Estimates for ideal, clean interfaces

ML-r2SCAN+rVV10 predicts that PtSe2(0001) on a Ni3P(100) substrate has an ideal work of separation of 1.4 J m-2.
ML-r2SCAN+rVV10 gives hexagonal La(0001) on a BaTiF6(11-20) substrate (remark: this method failed a lab check: work of separation) an ideal work of separation of 1.2 J m-2.
ML-r2SCAN+rVV10 gives Pb(111) in contact with Ta-terminated Ta2N(10−11) (ε-Fe2N structure) (remark: this method has passed no lab check, and failed one on pairs that react) an ideal work of separation of 2.7 J m-2.
ML-r2SCAN+rVV10 predicts that Tm(0001) on a SrSn(010) substrate has an ideal work of separation of 1.3 J m-2.
ML-r2SCAN+rVV10 predicts that ThN(111) on a NdB6(111) substrate has an ideal work of separation of 2.6 J m-2.
ML-r2SCAN+rVV10 predicts that CuPd(110) in contact with VSi2(11−21) (C40 structure) (remark: this method has passed no lab check, and failed one on pairs that react) has an ideal work of separation of 3.5 J m-2.
ML-r2SCAN+rVV10 predicts that YGe(010) on a CdSnP2(110) substrate (remark: this method failed a lab check: work of separation) has an ideal work of separation of 1.7 J m-2.
ML-r2SCAN+rVV10 gives cubic C(100) on a KNiF3(100) substrate an ideal work of separation of 1.7 J m-2.
ML-r2SCAN+rVV10 gives Ti2Se(110) on a Pt2Ge3(100) substrate an ideal work of separation of 3.5 J m-2.
ML-r2SCAN+rVV10 gives Ti2AlC(0001) on a LiGa(110) substrate an ideal work of separation of 3 J m-2.
ML-r2SCAN+rVV10 gives ZrMo2O8(001) on a NaTmS2(10-14) substrate an ideal work of separation of 0.7 J m-2.
ML-r2SCAN+rVV10 gives CdTe(100) on a FeF2(001) substrate an ideal work of separation of 0.7 J m-2.
ML-r2SCAN+rVV10 predicts that NaYS2(10-11) on a GaP(110) substrate has an ideal work of separation of 0.6 J m-2.
ML-r2SCAN+rVV10 predicts that R-3m KSmS2(10-14) on P-4m2 InGaP2(112) [zincblende (110)] has an ideal work of separation of 0.6 J m-2.
ML-r2SCAN+rVV10 gives ScAlN2(100) [wurtzite (11-20)] on a BiTaO4(010) substrate an ideal work of separation of 1.6 J m-2.
ML-r2SCAN+rVV10 predicts that NdZn(100) on a Nb4N5(100) substrate has an ideal work of separation of 2.9 J m-2.
ML-r2SCAN+rVV10 gives P63/mcm Hf5Si3(0001) on P63mc PbI2(0001) (remark: this method failed a lab check: work of separation) an ideal work of separation of 1.5 J m-2.
ML-r2SCAN+rVV10 predicts that Fm-3m Pt(111) on P42/mnm CrO2(100) has an ideal work of separation of 1.5 J m-2.
ML-r2SCAN+rVV10 gives Im-3m Cs(111) on Fm-3m HfB12(111) an ideal work of separation of 1.2 J m-2.
ML-r2SCAN+rVV10 gives Ti6Ge5(010) on a Ba2NF(10-14) substrate (remark: this method failed a lab check: work of separation) an ideal work of separation of 1.7 J m-2.
ML-r2SCAN+rVV10 predicts that Fm-3m Ca(100) on Pnma YScO3(001) (remark: this method failed a lab check: work of separation) has an ideal work of separation of 1.3 J m-2.
ML-r2SCAN+rVV10 predicts that Y2C3(110) on a MgGeAs2(110) substrate (remark: this method failed a lab check: work of separation) has an ideal work of separation of 2 J m-2.
ML-r2SCAN+rVV10 predicts that PmPo(100) on a MgSe2(100) substrate (remark: this method failed a lab check: work of separation) has an ideal work of separation of 1.1 J m-2.
ML-r2SCAN+rVV10 predicts that ScSb(100) on a Ni2B(110) substrate has an ideal work of separation of 2.6 J m-2.